Machine-learning estimates, not calculations

monoclinic HfO2, strontium at the hafnium position neighboring a nickel interstitial by ML-predicted hybrid DFT (HSE06) => pairing energy (> 0 is attractive) for Fermi level at the host's own trapped hole's level -0.7 eV
AlN, boron at the aluminum position neighboring tantalum at the aluminum position by surrogate hybrid DFT (HSE06) => pairing energy (> 0 is attractive) for B(Al)⁰ + Ta(Al)²⁻ -> (B(Al)–Ta(Al))²⁻ 0.73 eV
CuAu-type In0.5Ga0.5As, lithium at the indium position neighboring a vacant arsenic site, ordered alloy structure by ML-predicted hybrid DFT (HSE06) => pairing energy (> 0 is attractive) for Li(In)²⁻ + Va(As)⁺ -> (Li(In)–Va(As))⁻ 1.01 eV
4H-SiC, boron at the carbon position neighboring a nickel interstitial by ML-predicted hybrid DFT (HSE06) => pairing energy (> 0 is attractive) for B(C)⁻ + Ni(i)⁰ -> (B(C)–Ni(i))⁻ 0.47 eV
rutile TiO2 (P42/mnm), vacancy of O next to interstitial Ni by ML-hybrid DFT (HSE06) => pairing energy (> 0 is attractive) for Va(O)⁰ + Ni(i)⁰ -> (Va(O)–Ni(i))⁰ 0.58 eV
tetragonal rutile SnO2, manganese at the tin position neighboring tantalum at the tin position by surrogate hybrid DFT (HSE06) => pairing energy (> 0 is attractive) for neutral defects 1.19 eV
cubic Sc2O3, arsenic at the oxygen position neighboring zirconium at the scandium position by surrogate hybrid DFT (HSE06) => pairing energy (> 0 is attractive) for As(O)⁺ + Zr(Sc)⁺ -> (As(O)–Zr(Sc))²⁺ -0.01 eV
zinc-blende ZnSe (F-43m), Li on Zn's site next to Sr on Zn's site by ML-hybrid DFT (HSE06) => pairing energy (> 0 is attractive) for Fermi energy at the conduction band edge 0.07 eV
beta-Si3N4, niobium at the silicon position neighboring phosphorus at the silicon position by ML-estimated hybrid DFT (HSE06) => pairing energy (> 0 is attractive) for neutral defects 1.84 eV
zinc-blende GaAs (F-43m), vacancy of As next to interstitial Li by surrogate hybrid DFT (HSE06) => pairing energy (> 0 is attractive) for Va(As)⁻ + Li(i)⁺ + 2 e⁻ -> (Va(As)–Li(i))²⁻ 0.98 eV
HfSiO4 (I41/amd), La on Si's site next to Mg on Si's site by surrogate hybrid DFT (HSE06) => pairing energy (> 0 is attractive) for La(Si)⁰ + Mg(Si)⁰ -> (La(Si)–Mg(Si))⁰ 1.24 eV
ordered Hf0.5Zr0.5O2 (Pc, No. 7), boron at the zirconium position neighboring boron at the zirconium position, ordered alloy structure by ML-estimated hybrid DFT (HSE06) => pairing energy (> 0 is attractive) for B(Zr)⁻ + B(Zr)⁻ -> (B(Zr)–B(Zr))²⁻ 0.5 eV
Si, fluorine interstitial neighboring an iron interstitial by estimated hybrid DFT (HSE06) => pairing energy (> 0 is attractive) for F(i)⁻ + Fe(i)⁺ -> (F(i)–Fe(i))⁰ 1 eV
alpha-Al2O3 (R-3c, No. 167), iron at the aluminum position neighboring a fluorine interstitial by surrogate hybrid DFT (HSE06) => pairing energy (> 0 is attractive) for Fe(Al)⁺ + F(i)⁺ -> (Fe(Al)–F(i))²⁺ 0.01 eV
cubic Y2O3 (Ia-3, No. 206), cadmium at the yttrium position neighboring silicon at the yttrium position by estimated hybrid DFT (HSE06) => pairing energy (> 0 is attractive) for neutral defects 4.68 eV
rhombohedral LaAlO3 (R-3c), Sc on Al's site next to Sn on Al's site by surrogate hybrid DFT (HSE06) => pairing energy (> 0 is attractive) for neutral defects 0.05 eV
beta-Ga2O3 (C2/m, No. 12), vacant oxygen site neighboring a manganese interstitial by ML-estimated hybrid DFT (HSE06) => pairing energy (> 0 is attractive) for Fermi energy at the conduction band edge 0.59 eV
wurtzite BeO (P63mc), In on Be's site next to interstitial Ni by surrogate hybrid DFT (HSE06) => pairing energy (> 0 is attractive) for In(Be)⁺ + Ni(i)⁺ -> (In(Be)–Ni(i))²⁺ -0.78 eV
InGaZnO4 (P2/m, No. 10), bromine at the oxygen position neighboring strontium at the zinc position, ordered alloy structure by ML-hybrid DFT (HSE06) => pairing energy (> 0 is attractive) for Fermi energy at the conduction band edge 0.16 eV
GaN, indium at the gallium position neighboring niobium at the gallium position by estimated hybrid DFT (HSE06) => pairing energy (> 0 is attractive) for Fermi energy at mid-gap 0.09 eV
monoclinic ZrO2 (P21/c, No. 14), barium at the zirconium position neighboring gallium at the zirconium position by ML-predicted hybrid DFT (HSE06) => pairing energy (> 0 is attractive) for Ba(Zr)⁰ + Ga(Zr)⁰ -> (Ba(Zr)–Ga(Zr))⁰ 1.72 eV
cubic In2O3, gallium at the indium position neighboring a carbon interstitial by ML-estimated hybrid DFT (HSE06) => pairing energy (> 0 is attractive) for neutral defects 0.7 eV
GaP, molybdenum at the gallium position neighboring nickel at the gallium position by ML-predicted hybrid DFT (HSE06) => pairing energy (> 0 is attractive) for Mo(Ga)⁰ + Ni(Ga)⁻ -> (Mo(Ga)–Ni(Ga))⁻ 0.12 eV
MgO (Fm-3m), N on O's site next to interstitial Cu by ML-predicted hybrid DFT (HSE06) => pairing energy (> 0 is attractive) for N(O)⁻ + Cu(i)⁻ -> (N(O)–Cu(i))²⁻ 0.22 eV